# Approximate values from a learned model (not calculations)

ML-r2SCAN with HSE06's shift run on a-K₂O-Li₂O (molar ratio 60:40) (remark: a learned potential made the glass; this method failed a lab check) finished: estimated Tauc gap = 3.19 eV
ML-r2SCAN with HSE06's shift run on a-GeO₂-Ta₂O₅ (molar ratio 93:7) (remark: a learned potential made the glass; this method failed a lab check) finished: estimated Tauc gap = 5.05 eV
ML-r2SCAN with HSE06's shift run on a-Hf₀.₈₃Ca₀.₁₇O₁.₁₁N₀.₄₈ (remark: a learned potential made the glass; this method failed a lab check) finished: estimated Tauc gap = 3.67 eV
ML-r2SCAN with HSE06's shift run on amorphous Fe44Si27Zr20Mg9 oxide (remark: a learned potential made the glass; this method failed a lab check) finished: estimated Tauc gap = 4.43 eV